Estimated by a model fitted to DFT

Q: What does ML-predicted HSE06 hybrid DFT give for the oxygen-phosphorus pair (O(i)–P(O)) in m-zirconia?
A: The association energy for neutral pair from neutral constituents (energy cost of separating the pair) is 2.93 eV.

Task: estimate the surrogate HSE06 hybrid DFT result for N on Si's site next to interstitial Li in diamond cubic Si (Fd-3m) (remark: shallow levels aren't counted).
Answer: (+/0) level relative to the valence band maximum 0.01 eV